Machine-learning estimates, not calculations

{"formula": "monoclinic HfO2", "sg": "P21/c", "case": "I on O's site next to interstitial N", "xc": "estimated hybrid DFT (HSE06)", "pairing energy (I_O⁺ + Nᵢ³⁺ ⇌ (I_O-Nᵢ)⁴⁺, > 0 is attractive) [eV]": -0.03}
{"formula": "4H-CSi", "sg": "P6₃mc, #186", "case": "pair made of Sc incorporated on the Si sublattice and vanadium incorporated on the C sublattice", "xc": "surrogate hybrid DFT (HSE06)", "pairing energy (Sc_Si⁻ + vanadium_C⁰ ⇌ (Sc_Si-vanadium_C)⁻, > 0 is attractive) [eV]": 0.42}
{"formula": "zinc-blende GaAs", "sg": "F-43m", "case": "As on Ga's site next to interstitial Cl", "xc": "ML-hybrid DFT (HSE06)", "pairing energy (neutral pair from neutral constituents, > 0 is attractive) [eV]": 1.03}
{"formula": "wurtzite GaN", "sg": "P6₃mc, #186", "case": "Li–N defect pair (Li_Ga–Nᵢ)", "xc": "ML-estimated hybrid DFT (HSE06)", "remark": "shallow levels aren't counted", "(0/-) charge transition level above the VBM [eV]": 1.58}